a-Si0.5Ti0.32Y0.18O1.273N0.424; ML-DFT-HSE06 (remark: a learned potential made the glass); estimated gap with tail states 3.35 eV
FrGa5Te8 (space group C2/m); ML-r²SCAN+rVV10; energy of formation -0.49 eV per atom
amorphous Si0.6Al0.4O1.8 on InP; ML-r²SCAN with hybrid band edges (remark: a learned potential made the glass; this method failed a lab check); electron barrier 4.10 eV
In0.25Ga0.75As0.625Sb0.375/AlAs0.0625Sb0.9375 interface (substrate: InAs(001)); ML-HSE06 + spin-orbit coupling (remark: this method failed a lab check); hole barrier from the first layer into the second 0.27 eV
orthorhombic Ca2SnSe3 (space group Immm, no. 71); ML-r²SCAN+rVV10; energy of formation -1.67 eV per atom
a-(Al2O3)0.446(SiO2)0.462(Nb2O5)0.092; ML-r²SCAN with HSE06's shift (remark: a learned potential made the glass; this method failed a lab check); estimated Tauc gap 4.61 eV
triclinic Fe5Pd3 (space group P-1, no. 2); ML-DFT-r2SCAN; estimated band gap 0.00 eV
oxygen in silver at 600 K; ML-DFT-r2SCAN; free energy of segregation to grain boundaries -0.36 eV
hexagonal Sc2Co3Pd (space group P6_3/mmc, no. 194), (10-13) surface; ML-RPBE; adsorption energy of H by RPBE -0.67 eV
Hf4CoBi2 (space group I4/mcm); ML-DFT-r2SCAN; plasma frequency 2.12 eV
triclinic Nd16O23(O2) (space group P1, no. 1), (11-1) surface; ML-DFT-r2SCAN; surface energy 0.93 J/m²
In0.1875Ga0.8125N/Al0.9375Ga0.0625N interface (substrate: AlN(0001)); ML-HSE06 + spin-orbit coupling (remark: this method failed a lab check); electron barrier from the first layer into the second 1.72 eV
orthorhombic Zr6Cr2O15 (space group Ccc2, no. 37); ML-r²SCAN+rVV10; shear modulus 85 GPa
wadeite-type Rb2SnSi3O9; ML-DD-r²SCANH; estimated band gap 8.27 eV
cubic HgS (space group F-43m, no. 216), interstitial hydrogen atom (H_i); ML-r²SCAN+rVV10 with HSE06 band edges (remark: further charges may be stable); transition level above valence band (+1/0) 0.37 eV
monoclinic YBi3O6 (space group P2_1/m, no. 11); ML-r²SCAN+rVV10 (remark: without LO-TO splitting); top optical phonon 584 cm⁻¹
orthorhombic AgAu4I5 (space group C222_1, no. 20); ML-HSEsol; electronic permittivity 4.95
orthorhombic InV8Se8 (space group Pnma, no. 62), vacancy-mediated selenium self-diffusion, path: the easiest; ML-r²SCAN on a learned potential's paths; migration barrier 1.30 eV
Mo3Al on top of amorphous HfO2; ML-DFT-r2SCAN (remark: a learned potential made the glass); unrelaxed work of separation 2.34 J/m²
triclinic C20H13ClO2S (space group P-1, no. 2), carbon–hydrogen anti-site defect pair, charge: 0; ML-DFT-r2SCAN; energy to exchange two nearby atoms 1.05 eV
amorphous Si38Hf32Bi25Ti5 oxide; ML-r²SCAN+rVV10 (remark: a learned potential made the glass); density 6.25 g/cm³
monoclinic PdNbO4 (space group Pc, no. 7); ML-DFT-r2SCAN; estimated band gap 0.26 eV
hexagonal Ru2Se7O12 (space group P-6, no. 174); ML-r²SCAN+rVV10; estimated band gap 0.74 eV
stack with a mixed oxide of samarium (75%) and barium (25%) between amorphous SiO2 and amorphous HfO2; ML-DFT-r2SCAN (remark: a learned potential made the glass; this method failed a lab check; the HfO2 is largely crystalline); threshold shift -0.791 V